Machine-learning estimates, not calculations

Compound  Case  Method  Complex binding energy for neutral defects (positive if bound) [eV]
baddeleyite-type HfO2  Lu-Al pair (Lu(Hf)–Al(Hf))  ML-hybrid DFT (HSE06)  1.52